ML estimates for real and hypothetical materials:

We ran an ML model of a dielectric-dependent hybrid + SOC on the β-(Al₀.₁₂₅Ga₀.₈₇₅)₂O₃/β-Ga₂O₃ heterojunction on a (2̄01) β-Al₀.₅In₀.₅GaO₃ substrate (remark: this method failed a lab check) and found that its valence-band offset (β-Al₀.₂₅Ga₁.₇₅O₃ minus β-Ga₂O₃) is 0.00 eV.
When Li on Ca's site in CaZn2As2 (space group P-3m1) (in the growth that favours it most) is calculated with ML-r2SCAN with HSE06 band edges (remark: further charges may be stable), the defect formation energy at mid-gap is -0.40 eV.
When amorphous Ge22Se78 is calculated with ML-r²SCAN (remark: a learned potential made the glass), the static dielectric constant is 7.7.
When F2 I1 Tl3 (space group P2₁/m, monoclinic) is calculated with ML-r²SCAN, the static dielectric constant is 19.8.
When amorphous Nb64Bi36 oxynitride with 20% N is calculated with ML-r²SCAN (remark: a learned potential made the glass), the static dielectric constant is 30.4.
We ran ML-r2SCAN+U on LiMgNiFeO4 (space group C2) and found that its G is 103 GPa.
When NaZnAl2N3 (space group C2/m) (at 300 K) is calculated with ML-r²SCAN, the lattice thermal conductivity κ_pure of isotopically pure material is 11.2 W m⁻¹ K⁻¹.
We ran ML-r²SCAN on Ag2HgGeS4 (space group Pmn21) (at 300 K) and found that its lattice thermal conductivity κ_pure of isotopically pure material is 0.41 W m⁻¹ K⁻¹.